Estimated by a model fitted to DFT

crystal  space group  system  method  remark  result
low quartz (SiO2)  -  substitutional Te on the O sublattice paired with a C_i interstitial  ML-predicted HSE06  shallow levels aren't counted  (0/-1) level measured from the valence band maximum 5.62 eV
monoclinic HfO2  -  titanium substituting for hafnium paired with a W_Hf substitution  surrogate HSE06  shallow levels aren't counted  thermodynamic +2/+1 level above the valence band 2.9 eV
monoclinic ZrO2  -  one Be atom in place of a host Zr atom adjacent to an extra O atom between lattice sites  surrogate HSE06  shallow levels aren't counted  (-2/-4) level measured from the valence band maximum 2.97 eV
α-quartz GeO2  P3121  S_O-Cl_i complex  ML-estimated HSE06  shallow levels aren't counted  E(0/-1) − E_VBM 3.67 eV
4H-SiC  -  extra, interstitial manganese atom beside fluorine at a carbon site  ML-predicted HSE06  shallow levels aren't counted  transition level for +3/+2 relative to the VBM 0.31 eV
zinc-blende InP  F-43m  Ga_P-Sn_In pair  ML-predicted HSE06  shallow levels aren't counted  location of ε(+1/0) above the valence band edge 0.47 eV
wurtzite AlN  -  Ga_Al-La_Al pair  estimated HSE06  shallow levels aren't counted  +1/0 level relative to the VBM 0.57 eV
crystalline InGaZnO4, with Ga and Zn ordered in rows  -  substitutional tungsten on the gallium sublattice beside a boron atom occupying an indium site  estimated HSE06  shallow levels aren't counted  +3/+2 thermodynamic level (from VBM) 2.1 eV
Si2N2O  Cmc21  nearest-neighbour pair of one Sr atom in place of a host Si atom and Li occupying one Si site  surrogate HSE06  shallow levels aren't counted  transition level above valence band (-3/-4) 3.9 eV
monoclinic Ga2O3  -  In on Ga's site next to Si on O's site  ML-estimated HSE06  shallow levels aren't counted  +2/0 ionization level above the VBM 2.5 eV
rutile SnO2  -  nearest-neighbor pair of substitutional Ba on the Sn sublattice and substitutional Ba on the Sn sublattice  surrogate HSE06  shallow levels aren't counted  thermodynamic 0/-2 level above the valence band 1.64 eV
Hf0.5Zr0.5O2 in hafnia's polar orthorhombic form, with Hf and Zr in alternate (001) planes  -  Al replacing a Zr atom paired with substitutional S on the O sublattice  ML-predicted HSE06  shallow levels aren't counted  ε(+3/+1) above the valence band maximum 2.11 eV
diamond-cubic Ge  -  Bi_Ge-Cu_i complex  ML-HSE06  shallow levels aren't counted  transition level above valence band (+2/0) 0.61 eV
wurtzite GaN  -  Ge_Ga-Cu_i pair  ML-estimated HSE06  shallow levels aren't counted  ε(+2/0) referenced to the valence band edge 2.55 eV
zinc-blende GaAs  F-43m  zinc substituting for gallium beside niobium on the gallium site  estimated HSE06  shallow levels aren't counted  +1/0 level, VBM-referenced 0.67 eV
c-Si  -  interstitial H next to interstitial Ni  ML-HSE06  shallow levels aren't counted  transition level above valence band (+1/-1) 0.63 eV